| formula | symmetry | case | method | result |
|---|---|---|---|---|
| LaLu6Ge4P5O31 | Pc | at 300 K | ML-DFT (r2SCAN) | κ_lat without phonon-isotope scattering 2.89 W/mK |
| SrHfSnS5 | P212121 | at 300 K | ML-DFT (r2SCAN) | κ_lat without phonon-isotope scattering 1.09 W/mK |
| BiScTeO6 | P-31c | at 300 K | ML-DFT (r2SCAN) | κ_lat without phonon-isotope scattering 3.7 W/mK |
| orthorhombic Gd2TiO5 | - | temperature: 300 | ML-DFT (r2SCAN) | average LTC at room temperature excluding isotope scattering, from r2SCAN Boltzmann transport calculations 6.5 W/mK |